{"formula": "Ca3Mg3Zn", "sg": "P2_1/m", "xc": "ML-DFT-r2SCAN", "unscreened plasma frequency [eV]": 3.55}
{"formula": "KCuHfTeSe2", "sg": "P21/m", "xc": "ML-r2SCAN+rVV10", "bulk modulus B0 [GPa]": 34.8}